* GePt5 [P6/mmm]: ML-r²SCAN visible light transmission (VLT) through a 10 nm film 16 %
* InP/In0.75Ga0.25As0.0625P0.9375 on GaAs0.625Sb0.375(001): ML-HSE06 + SOC predicted E$_{g}$(InP) 1.4 eV
* monoclinic Ac$_{4}$Ag$_{3}$IrPb$_{3}$O$_{15}$ [P2$_{1}$/c]: ML-r²SCAN spacing of the two lowest conduction bands in the spin channel of the CBM 0.1 eV
* rhombohedral BaAuF$_{2}$ [R$\bar{3}$m], at 300 K: ML-r²SCAN volumetric heat capacity at constant volume 1.8 MJ/(m³ K)
* orthorhombic Hf$_{14}$Zr$_{3}$Sn$_{2}$O$_{38}$ [Pca2$_{1}$]: ML-r²SCAN F$_{vib}$(1000 K) -210 meV per atom
* ScV2O4 [Cmmm]: ML-r²SCAN atomization energy per atom with SOC 6.4 eV per atom
* monoclinic PtVS$_{4}$ [Cm]: ML-r2SCAN+rVV10 shifted to the HSE06 gap lowest photon energy with direct absorption coefficient α$_{dir}$ ≥ 10 μm⁻¹ 1.5 eV
* monoclinic Ra$_{2}$CuMn$_{2}$F$_{14}$ [C2/c]: ML-r2SCAN+U shifted to the HSE06 gap predicted absorption onset energy minus bandgap 0.11 eV
* orthorhombic La$_{2}$RhPtGa$_{4}$ [Amm2]: ML-r²SCAN colour parameter L* 77
* monoclinic AcCsS$_{3}$ [P2$_{1}$/c]: ML-r2SCANh, of the electrons alone, at long wavelengths optical index n 2.0
* ScB2 on β-Ga2O3(-201): ML-r2SCAN with HSE06 band edges (remark: this method failed a lab check) p-type Schottky barrier 4.5 eV
* Ni2RhCu2 [C2/m]: ML-r²SCAN unscreened Drude ħω_p 4.9 eV
* tetragonal Nb$_{4}$PdSb [P4/mcc]: ML-r²SCAN unscreened Drude ħω_p 2.8 eV
* trigonal K$_{3}$LaP$_{2}$ [P$\bar{3}$m1]: ML-r²SCAN m$_{h}$* (ab plane) 2.6 m_0
* monoclinic Sr$_{2}$CdSnTe$_{4}$O$_{12}$ [C2/c]: ML-r²SCAN energy of cohesion 4.2 eV per atom
* monoclinic SrFeP$_{2}$O$_{7}$ [P2$_{1}$/c], (1 0 0) face: ML-r2SCAN+U half the trace of the surface stress tensor (tensile positive) -0.1 N/m